{"compound": "V4Cu3Si12Rh", "space_group": "P-1", "system": "(01-1) surface", "method": "ML-r2SCAN+rVV10", "surface formation energy [J/m²]": 1.92}
{"compound": "Ca3InTe4(310)", "space_group": "Pm-3m, No. 221", "method": "ML-r2SCAN", "surface formation energy [J/m²]": 0.42}
{"compound": "SnNi4Hf3(111)", "space_group": "Im-3m, No. 229", "method": "ML-r2SCAN", "surface formation energy [J/m²]": 1.80}
{"compound": "Hf3Ag2As4(102)", "space_group": "Pnma, No. 62", "method": "ML-r2SCAN+rVV10", "surface formation energy [J/m²]": 1.17}
{"compound": "Dy2CoO4(105)", "space_group": "I4/mmm, No. 139", "method": "ML-r2SCAN", "surface formation energy [J/m²]": 1.06}
{"compound": "Sr2CuGa3", "space_group": "R-3m", "system": "(21-31) surface", "method": "ML-r2SCAN", "surface formation energy [J/m²]": 0.67}
{"compound": "CsBaBiWO6", "space_group": "F-43m", "system": "(100) surface", "method": "ML-r2SCAN", "surface formation energy [J/m²]": 0.53}
{"compound": "BaTa2TiSnO9(001)", "space_group": "P-1, No. 2", "method": "ML-r2SCAN", "surface formation energy [J/m²]": 0.38}
{"compound": "ZrTaAl", "space_group": "P63/mmc", "system": "(0001) surface", "method": "ML-r2SCAN+rVV10", "surface formation energy [J/m²]": 2.52}
{"compound": "Pb2TiGeO6", "space_group": "Fm-3m", "system": "(331) surface", "method": "ML-r2SCAN", "surface formation energy [J/m²]": 0.77}
{"compound": "AgSeS(100)", "space_group": "Pnma, No. 62", "method": "ML-r2SCAN+rVV10", "surface formation energy [J/m²]": 0.36}
{"compound": "CoNbN2(0001)", "space_group": "P63mc, No. 186", "method": "ML-r2SCAN", "surface formation energy [J/m²]": 1.66}